Surrogate-model predictions

[ML-predicted r2SCAN+rVV10] Fm-3m CaS(100) on R-3m RbSmSe2(10-14): interfacial work of separation = 0.47 J m-2
[ML-predicted r2SCAN+rVV10] Pm-3m ruthenium aluminide (111) covered by P63/mmc ruthenium(0001): interfacial work of separation = 4.75 J m-2
[ML-predicted r2SCAN+rVV10] F-43m zinc sulfide (110) covered by R-3m RbDyO2(10-14): interfacial work of separation = 0.69 J m-2
[ML-predicted r2SCAN+rVV10] R-3m RbTmS2(10-11) covered by Pnma nickel monosilicide (011) (remark: this method failed a lab check: work of separation): interfacial work of separation = 1.01 J m-2
[ML-predicted r2SCAN+rVV10] Fd-3m MgRh2O4(100) covered by Fm-3m erbium antimonide (100) (remark: this method failed a lab check: work of separation): interfacial work of separation = 3.43 J m-2
[ML-predicted r2SCAN+rVV10] thallium(0001)/lanthanum scandate (100) interface (remark: this method failed a lab check: a work of adhesion's change between two substrates): interfacial work of separation = 0.63 J m-2
[ML-predicted r2SCAN+rVV10] Fm-3m calcium selenide (100) covered by Fm-3m strontium sulfide (100): interfacial work of separation = 1.09 J m-2
[ML-predicted r2SCAN+rVV10] Fm-3m silver(100) covered by Fm-3m actinium dihydride (111): interfacial work of separation = 1.6 J m-2
[ML-predicted r2SCAN+rVV10] osmium(0001)/B-terminated tantalum diboride (0001) interface (remark: this method has passed no lab check, and failed one on pairs that react): interfacial work of separation = 4.31 J m-2
[ML-predicted r2SCAN+rVV10] Be(0001) on C(001) (diamond structure) (remark: this method failed its lab check): interfacial work of separation = 2.96 J m-2
[ML-predicted r2SCAN+rVV10] Fm-3m PtIn2(110) on P4/nmm TmOI(001) (remark: this method failed a lab check: work of separation): interfacial work of separation = 0.51 J m-2
[ML-predicted r2SCAN+rVV10] Im-3m V(110) on Pna21 BiInO3(010) (remark: this method failed a lab check: work of separation): interfacial work of separation = 3.95 J m-2
[ML-predicted r2SCAN+rVV10] Pm-3m polonium(100) covered by Ibam Ti6Ge5(010): interfacial work of separation = 1.68 J m-2
[ML-predicted r2SCAN+rVV10] Cmcm barium zinc oxysulfide (010) covered by P6/mmm scandium diboride (11-20) (remark: this method failed a lab check: work of separation): interfacial work of separation = 0.87 J m-2
[ML-predicted r2SCAN+rVV10] Pm-3m TbHg(110) covered by P6/mmm NbAu2(10-10): interfacial work of separation = 3.27 J m-2
[ML-predicted r2SCAN+rVV10] P-6m2 TaN(11-20) on I4/mcm Ta5Ge3(101): interfacial work of separation = 4.56 J m-2
[ML-predicted r2SCAN+rVV10] I-42d cadmium tin arsenide (101) covered by Cmcm zirconium pentatelluride (010) (remark: this method failed a lab check: work of separation): interfacial work of separation = 0.29 J m-2
[ML-predicted r2SCAN+rVV10] nickel monoaluminide (110)/ruthenium dioxide (101) interface (remark: this method has passed no lab check, and failed one on pairs that react): interfacial work of separation = 2.96 J m-2
[ML-predicted r2SCAN+rVV10] Fm-3m LuS(100) on P42/n Nb3Si(100): interfacial work of separation = 2.53 J m-2
[ML-predicted r2SCAN+rVV10] P-3m1 neodymium oxysulfide (0001) covered by Fm-3m hafnium oxide (110): interfacial work of separation = 1.71 J m-2
[ML-predicted r2SCAN+rVV10] Cmc21 Ag2GeS3(100) covered by Fm-3m rhodium(110) (remark: this method failed a lab check: work of separation): interfacial work of separation = 2.04 J m-2
[ML-predicted r2SCAN+rVV10] I-42d copper indium telluride (110) covered by Pm-3m LaCd(110) (remark: this method failed a lab check: work of separation): interfacial work of separation = 1.46 J m-2
[ML-predicted r2SCAN+rVV10] palladium(001)/lanthanum gallate (100) interface (remark: this method failed a lab check: a work of adhesion's change between two substrates): interfacial work of separation = 1.56 J m-2
[ML-predicted r2SCAN+rVV10] R-3m barium hexafluorogermanate (01-12) covered by C2/m tantalum ditelluride (20-1) (remark: this method failed a lab check: work of separation): interfacial work of separation = 0.22 J m-2